{"compound": "Y2(GeN2)3", "space_group": "R-3c, No. 167", "system": "(01-12) facet", "method": "ML-r2SCAN", "ionization potential (IP) [eV]": 4.66}
{"compound": "Pt2VO6", "space_group": "P2/m, No. 10", "system": "(10-2) facet", "method": "ML-r2SCAN", "ionization potential (IP) [eV]": 6.31}
{"compound": "HfTeO4", "space_group": "Pca2_1, No. 29", "system": "(010) facet", "method": "ML-r2SCAN", "ionization potential (IP) [eV]": 6.50}
{"compound": "ZnO", "space_group": "I4/mcm, No. 140", "system": "(110) facet", "method": "ML-r2SCAN", "ionization potential (IP) [eV]": 5.83}
{"compound": "KNaNb2O6", "space_group": "Cc, No. 9", "system": "(11-1) facet", "method": "ML-r2SCAN", "ionization potential (IP) [eV]": 5.83}
{"compound": "TiSnO3", "space_group": "R-3, No. 148", "system": "(0001) facet", "method": "ML-r2SCAN+rVV10", "ionization potential (IP) [eV]": 5.03}
{"compound": "MgAl8Cu2Te6S8", "space_group": "P2_12_12_1, No. 19", "system": "(001) facet", "method": "ML-r2SCAN", "ionization potential (IP) [eV]": 5.48}
{"compound": "KLiCdSe2", "space_group": "I-4m2, No. 119", "system": "(001) facet", "method": "ML-r2SCAN+rVV10", "ionization potential (IP) [eV]": 3.44}
{"compound": "Nd2MnO4", "space_group": "I4/mmm", "system": "(103) surface", "method": "ML-r2SCAN", "remark": "4f levels left out", "ionization potential (IP) [eV]": 4.14}
{"compound": "CsLuZnSe3", "space_group": "Cmcm, No. 63", "system": "(010) facet", "method": "ML-r2SCAN", "ionization potential (IP) [eV]": 2.81}
{"compound": "Cs2Cd2(SO4)3", "space_group": "P2_13, No. 198", "system": "(100) facet", "method": "ML-r2SCAN", "ionization potential (IP) [eV]": 6.62}
{"compound": "CsFePO5", "space_group": "P-1, No. 2", "system": "(1-10) facet", "method": "ML-r2SCAN+U", "ionization potential (IP) [eV]": 6.19}